Throughout this document, values are a machine-learned model's estimates of what the named functional would produce, not calculations or measurements. Some random noise has been added.

When the TiN(001)/La-ended La$_2$SiO$_5$(010) junction incorporating chlorine at a dose of 1.1e15 cm^-2 (remark: not checked against measurements) is treated with ML-estimated r²SCAN, the relaxed work of separation is 0.8 J/m².
We report the ML-estimated r2SCAN+rVV10 relaxed interfacial work of separation for CuAu(101) on C49-type TiSi$_2$(010) with a sheet density of 1.4e15 fluorine atoms per cm² where the two meet (remark: this method has passed no lab check, and failed one on pairs that react) as about 0.5 J/m².
This section concerns polar orthorhombic hafnia-type HfO$_2$(100) covered first with aluminum at a dose of 1.3e15 cm^-2 and then with In(101) (remark: this method failed a lab check: a work of adhesion's change between two substrates), whose work of adhesion (energy per area to part the interface into relaxed surfaces, leaving the impurity where the energy is lower) in ML-estimated r2SCAN+rVV10 is 1.0 J/m².
For a system consisting of Pt(111) on B-ended TiB$_2$(0001) with 5.4e14 boron atoms per square centimetre between them (remark: not checked against measurements), the ML-estimated r²SCAN film-substrate work of separation (including relaxation, with the impurity remaining on the surface where it is more stable) is 2.8 J/m².
As for the NiAl(110)/VB(101) junction incorporating 10.4 atoms of boron per square nanometre (remark: not checked against measurements), the relaxed work of separation (cost per unit area of detaching the film, with the impurity on the more favourable face) with ML-estimated r²SCAN comes out at 2.88 J/m².
The entry for an overlayer of Al(001) on C49-type TiSi$_2$(001) with zirconium at 0.25 monolayer coverage at the buried interface (remark: this method has passed no lab check, and failed one on pairs that react) records the ML-estimated r2SCAN+rVV10 relaxed separation energy per unit area as 2.8 J/m².
ML-estimated r2SCAN+rVV10 puts the work of adhesion (energy per area to part the interface into relaxed surfaces, leaving the impurity where the energy is lower) for a layer of Cu(001) on a substrate of V$_2$O$_5$(001) with 1.4e15 atoms/cm² of chromium sandwiched between them (remark: this method failed a lab check: a work of adhesion's change between two substrates) at about 2.86 J/m².
For a system consisting of the W(110)/Hf-ended SrHfO$_3$(101) junction incorporating 7.5e14 atoms/cm² of hydrogen (remark: not checked against measurements), the ML-estimated r²SCAN relaxed film-substrate work of separation is 0.8 J/m².
The ML-estimated r2SCAN+rVV10 result for the work of separation after relaxation of a film of TiN(001) on Ta-ended Ta$_2$AlC(0001) with 7.2 atoms/nm² of nitrogen at the interface (remark: this method has passed no lab check, and failed one on pairs that react) is 1.41 J/m².
The relaxed interfacial work of separation that ML-estimated r2SCAN+rVV10 assigns to an overlayer of Cu$_3$Au(111) on Al-ended Ti$_2$AlN(0001) with hydrogen at 0.19 monolayer coverage at the buried interface (remark: this method has passed no lab check, and failed one on pairs that react) is 2.7 J/m².
The ML-estimated r2SCAN+rVV10 prediction for the interfacial work of separation of the Ag(001)/NbSi$_2$(11$\bar{2}$1) stack with 6.0e14 atoms/cm² of carbon between the layers (remark: this method has passed no lab check, and failed one on pairs that react) is 1.9 J/m².
In ML-estimated r2SCAN+rVV10, the impurity-modified work of separation associated with Ba(110) in contact with TiC(110) across an interface containing an amount of nitrogen equivalent to 1/3 ML (remark: this method has passed no lab check, and failed one on pairs that react) is 1.98 J/m².
The ML-estimated r2SCAN+rVV10 prediction for the interfacial work of separation of the Al(111)/C49-type TiSi$_2$(010) interface with silicon at 10.4 atoms per nm² (remark: this method has passed no lab check, and failed one on pairs that react) is 1.6 J/m².
Our ML-estimated r²SCAN estimate of the relaxed work of separation (impurity left on the energetically preferred surface) for a layer of Al(001) on a substrate of MgO(001) with sulfur at a coverage of 0.80 ML sandwiched between them (remark: not checked against measurements) is 0.06 J/m².
The ML-estimated r²SCAN data give the work of separation (relaxed, with the impurity staying on whichever surface gives the lower energy) for CuAu(101) on tetragonal zirconia-type HfO$_2$(101) with 3.3e14 atoms/cm² of carbon between them (remark: not checked against measurements) as 0.5 J/m².
